AgCu<sub>2</sub>HfTa<sub>3</sub>O<sub>11</sub> in C2/m, no. 12 was studied in ML-r2SCAN meta-GGA, where its predicted bandgap energy equals 1.81 eV.
Within ML-r2SCAN meta-GGA, the lanthanum/a-Al<sub>2</sub>O<sub>3</sub> interface, with 4.5 interfacial O atoms per nm² (remark: a learned potential made the glass; this method failed a lab check) is found to have an effective work function of the metal on the dielectric of 3.28 eV.